# Predictions of a model fitted to DFT for possibly hypothetical materials (not first-principles results)

When the TaN(100)–monolayer PtS2 interface is calculated with ML-r2SCAN+rVV10, the unrelaxed work of separation is 2.85 J/m².
We ran ML-r2SCAN+rVV10 with HSE06 band edges on a film of Sr2Ru3O10(110) on ZnTiO3(0001) (remark: this method failed a lab check) and found that its electron barrier is 2.80 eV.
We ran ML-HSE on Tl6ICl5 (space group C2/m) and found that its estimated band gap is 2.88 eV.
When C on Pa's site in Tl3PaSe4 (space group Cmmm) is calculated with ML-r2SCAN+rVV10 with HSE06 band edges (remark: further charges may be stable), the transition level above valence band (0/-1) is 0.19 eV.